Machine-learning estimates, not calculations

ML-HSE06 predicts that O_N–Cl_N in wurtzite gallium mononitride (space group P63mc) has a binding energy (positive if they attract) (Fermi level at the valence band's top) of -0.82 eV. surrogate HSE06 gives Be_Si–Ag_C in 4H-carborundum a binding energy (positive if they attract) (Ag_C(+2) + Be_Si(-1) → Ag_C–Be_Si(+1)) of 3.48 eV. estimated r2SCAN gives Ti_i migration in ordered crystalline indium gallium zinc oxide (space group P2/m) (q = +3) a migration barrier of 1.34 eV. surrogate HSE06 predicts that Sr_Hf–C_O in hafnium zirconate (HfZrO4) (space group Pc) (an ordered alloy) has a binding energy (positive if they attract) (C_O(+6) + Sr_Hf(-2) → C_O–Sr_Hf(+4)) of 2.81 eV. ML-estimated HSE06 gives Se_S–Be_Mo in molybdenite (moly disulfide) (space group P63/mmc) a binding energy (positive if they attract) (Fermi level at the conduction band's bottom) of 0.07 eV. ML-HSE06 gives a B-on-Zn substitution paired with a Ge-on-Zn substitution in sphalerite ZnTe a binding energy (positive if they attract) (B_Zn(-1) + Ge_Zn(0) → B_Zn–Ge_Zn(-1)) of 0.2 eV. ML-estimated HSE06 predicts that Hf on Si's site next to Se on N's site in β-Si3N4 (space group P63/m) has a binding energy (positive if they attract) (Hf_Si(0) + Se_N(-1) → Hf_Si–Se_N(-1)) of 1.34 eV. surrogate HSE06 gives Si_Ge–B_Ge in rutile germanium(IV) oxide a binding energy (positive if they attract) (Fermi level at the valence band's top) of 0.31 eV. ML-estimated r2SCAN gives Ta_i migration in hexagonal lanthanum sesquioxide (space group P-3m1) (q = +5) a migration barrier of 1.79 eV. ML-estimated HSE06 gives Zn on Al's site next to interstitial vanadium (V, which isn't a vacancy) in alpha-Al2O3 (space group R-3c) a binding energy (positive if they attract) (Zn_Al(-1) + vanadium_i(0) → Zn_Al–vanadium_i(-1)) of 0.48 eV. surrogate HSE06 predicts that H_i–Fe_i in diamond cubic elemental silicon (space group Fd-3m) has a binding energy (positive if they attract) (Fermi level at the conduction band's bottom) of 1.11 eV. ML-HSE06 gives S on O's site next to Y on Hf's site in monoclinic HfO2 (space group P21/c) a binding energy (positive if they attract) (S_O(-1) + Y_Hf(-1) → S_O–Y_Hf(-2)) of 0.11 eV. ML-predicted HSE06 predicts that Ga_Sn–Be_Sn in alpha-tin(II) oxide has a binding energy (positive if they attract) (Be_Sn(0) + Ga_Sn(+1) → Be_Sn–Ga_Sn(+1)) of 0.18 eV. estimated r2SCAN gives diffusion of the Re_Al-V_Al complex in wurtzite aluminium nitride (space group P63mc) (q = +1) a migration barrier of 3.25 eV. ML-HSE06 gives Li_i–F_S in zinc blende ZnS (space group F-43m) (remark: shallow levels aren't counted) a transition level above valence band (+2/0) of 2.07 eV. surrogate r2SCAN gives Ti_i migration in wurtzite beryllium monoxide (space group P63mc) (q = +2) a migration barrier of 1.68 eV.